Estimated by a model fitted to DFT

baddeleyite (ZrO2), Fe_Zr-Ga_Zr pair | ML-HSE06 (remark: shallow levels aren't counted) | thermodynamic -2/-3 level above the valence band 3.5 eV
polar orthorhombic HfO2, F in place of one O atom next to S substituting for O | ML-predicted HSE06 | binding energy (positive if they attract) (F_O(-1) + S_O(-2) → F_O–S_O(-3)) 0.69 eV
crystalline InGaZnO4, with Ga and Zn ordered in rows, complex of Si in place of one In atom and Sr in place of one Zn atom | ML-HSE06 | pair binding energy for a Fermi level at mid-gap 0.36 eV
tetragonal SrTiO3, Ga_O-Ga_Sr complex | ML-estimated HSE06 | fixed-charge binding energy for Ga_O(+5) + Ga_Sr(+1) → Ga_O–Ga_Sr(+6) 0.74 eV
wurtzite ZnO, As on O's site next to a vacancy of O | ML-estimated HSE06 (remark: shallow levels aren't counted) | transition level above valence band (+3/+2) 0.15 eV
HfZrO4 [Pc], first-neighbour pair formed by an extra Zr atom between lattice sites and Y substituting for Zr, an ordered alloy | estimated HSE06 | binding energy (positive if they attract) (Y_Zr(-1) + Zr_i(+1) → Y_Zr–Zr_i(0)) 0.41 eV
C [Fd-3m], Fe_i defect in the first coordination shell of the As-on-C substitution | surrogate HSE06 | binding energy in the neutral charge state 2.6 eV
Ga2O3 [C2/m], Li_Ga–V_Ga complex, q = -5, β-phase | ML-estimated r2SCAN | migration barrier 1.62 eV
diamond cubic Si, interstitial Co next to interstitial K | ML-predicted HSE06 | binding energy (attraction positive) for Co_i(+1) + K_i(+1) → Co_i–K_i(+2) -0.21 eV
beta-Si3N4, V_N defect as a nearest neighbour of a single Se atom replacing N | ML-predicted HSE06 | energy released by the reaction Se_N(0) + v_N(-1) → Se_N–v_N(-1) 2.17 eV
4H-SiC [P63mc], Se on Si's site next to interstitial Cu | estimated HSE06 | binding energy of the complex formed via Se_Si(+2) + Cu_i(+1) → Se_Si–Cu_i(+3) -0.89 eV
germanium, Li at an interstitial site next to S on the Ge sublattice | surrogate HSE06 | binding energy (positive if they attract) (between neutral defects) 0.61 eV
CuAu-I ordered InGaAs2 [P-4m2], Y_In-V_In complex, an ordered alloy | ML-predicted HSE06 | binding energy associated with Y_In(0) + v_In(-1) → Y_In–v_In(-1) 0.17 eV
2H-AlN, first-neighbour pair formed by substitutional Ti on the Al site and As at a site normally held by N | ML-HSE06 | energy gain upon As_N(0) + Ti_Al(+1) → As_N–Ti_Al(+1) 0.47 eV
anatase TiO2 [I41/amd], complex of As replacing an O atom and a V_O vacancy | ML-HSE06 (remark: shallow levels aren't counted) | transition level above valence band (+7/+3) 2.2 eV
alpha-quartz SiO2 [P3221], As_O substitution next to Zr on the Si site | surrogate HSE06 (remark: shallow levels aren't counted) | 0/-1 charge-state transition energy above the VBM 4.01 eV
La2O3, -5 state of Li on the La site paired with a La vacancy, hexagonal | surrogate r2SCAN | migration energy 1.18 eV
α-Al2O3 [R-3c], substitutional Fe on the Al sublattice paired with a Mg_Al substitution | ML-estimated HSE06 | equilibrium binding energy at the conduction band's bottom -0.85 eV
quartz-type GeO2, Li on the Ge sublattice immediately neighbouring the Ag-on-Ge substitution | ML-predicted HSE06 | binding energy for Ag_Ge(0) + Li_Ge(+1) → Ag_Ge–Li_Ge(+1) 2.65 eV
rhombohedral LaAlO3 [R-3c], complex of one B atom in place of a host Al atom and a single Ca atom replacing Al at nearest-neighbour separation | estimated HSE06 (remark: shallow levels aren't counted) | +2/+1 level relative to the VBM 0.31 eV
BeO [P63mc], vacancy-mediated Sc diffusion, wurtzite, on Be's site, paired with a vacancy of Be, charge -1 | ML-estimated r2SCAN | diffusion barrier 2.29 eV
zinc-blende GaSb [F-43m], I replacing a Sb atom next to a Co_i interstitial | ML-HSE06 | binding energy with the Fermi level at the conduction band's bottom 0.25 eV
rutile SnO2, Ta_Sn-Mn_i pair | estimated HSE06 (remark: shallow levels aren't counted) | +3/+2 ionization level above the VBM 1.67 eV
ceria (CeO2) [Fm-3m], Be_i-Cl_i complex | ML-estimated HSE06 | association energy for Be_i(+2) + Cl_i(-1) → Be_i–Cl_i(+1) 0.96 eV
WS2, Se_int [-2], bulk 2H | surrogate r2SCAN | rate-limiting migration barrier 1.12 eV
Y3Al5O12 [Ia-3d], vacancy-mediated sulfur diffusion, garnet, on O's site, paired with a vacancy of O, charge +2 | estimated r2SCAN | kinetic barrier to long-range diffusion 1.81 eV
Cu2O [Pn-3m], carbon substituting for oxygen beside a carbon atom occupying an oxygen site | ML-estimated HSE06 | binding energy for C_O(0) + C_O(0) + 2 h⁺ → C_O–C_O(+2) 1.69 eV
bixbyite In2O3, complex of C at an O site and Na replacing an In atom | estimated HSE06 | binding energy for all-neutral constituents 6.48 eV
sphalerite ZnSe, complex of the Se monovacancy and an interstitial Na atom at nearest-neighbour separation | ML-estimated HSE06 (remark: shallow levels aren't counted) | transition level above valence band (+3/+1) 0.85 eV
zinc-blende GaP [F-43m], Hf on Ga's site next to interstitial Co | ML-HSE06 (remark: shallow levels aren't counted) | transition level for +1/0 relative to the VBM 1.72 eV
BN [F-43m], extra, interstitial Be atom beside Sn replacing a B atom | estimated HSE06 (remark: shallow levels aren't counted) | energy of the +1/0 transition above the valence band top 5.13 eV
SiGe, ordered as zinc blende (the real alloy is random), Se on Si's site next to interstitial H | ML-predicted HSE06 | binding energy associated with Se_Si(+1) + H_i(-1) → Se_Si–H_i(0) 0.7 eV